Machine-learning estimates, not calculations

* Ca(111)/BaCO3(100) junction: ML-predicted r2SCAN+rVV10 (remark: this method failed a lab check: work of separation) ideal work of separation 0.76 J/m^2
* Pt3Ge(211)/BaGeO3(001) junction: ML-predicted r2SCAN+rVV10 (remark: this method failed a lab check: work of separation) ideal work of separation 1.05 J/m^2
* FeGa3(111)/BaAgP(0001) junction: ML-predicted r2SCAN+rVV10 ideal work of separation 1.28 J/m^2
* P63/mmc CuS(0001) on I4/mmm Bi2O2Se(101): ML-predicted r2SCAN+rVV10 (remark: this method failed a lab check: work of separation) ideal work of separation 0.67 J/m^2
* HfMo2(100)/PtSi(100) junction: ML-predicted r2SCAN+rVV10 ideal work of separation 4.85 J/m^2
* In(110)/NdGaO3(110) junction: ML-predicted r2SCAN+rVV10 (remark: this method failed a lab check: work of separation) ideal work of separation 0.74 J/m^2
* TaMoN(001)/AlB2(0001) junction: ML-predicted r2SCAN+rVV10 ideal work of separation 2.09 J/m^2
* Ni3P(110)/Fe4N(110) junction: ML-predicted r2SCAN+rVV10 ideal work of separation 3.4 J/m^2
* P63mc CdS(0001)B on R-3m Sb2Te2Se(0001): ML-predicted r2SCAN+rVV10 ideal work of separation 0.35 J/m^2
* P-6m2 MoC(11-20) on Cmcm Ta3N5(001): ML-predicted r2SCAN+rVV10 (remark: this method failed a lab check: work of separation) ideal work of separation 3.42 J/m^2
* Cu(110)/Ba3SiO5(112) junction: ML-predicted r2SCAN+rVV10 (remark: this method failed a lab check: work of separation) ideal work of separation 0.57 J/m^2
* RbHoS2(0001)/Na2Se(111) junction: ML-predicted r2SCAN+rVV10 ideal work of separation 0.48 J/m^2
* TiPtGe(110)/ThOSe(001) junction: ML-predicted r2SCAN+rVV10 ideal work of separation 1.09 J/m^2
* P63/mmc Dy(10-10) on Fm-3m Co2MnAl(100): ML-predicted r2SCAN+rVV10 ideal work of separation 3.38 J/m^2
* NbAs2(20-1)/CuAu3(100) junction: ML-predicted r2SCAN+rVV10 ideal work of separation 2.27 J/m^2
* TiB2(0001)/NbIr3(100) junction: ML-predicted r2SCAN+rVV10 ideal work of separation 6.93 J/m^2